Calculated results with some random noise added

β-Ga2O3 [C2/m], Mg on Ga's site next to Sn on Ga's site by approximate DFT-HSE06 => binding energy (positive if they attract) (Mg_Ga(0) + Sn_Ga(+1) → Mg_Ga–Sn_Ga(+1)) 0.03 eV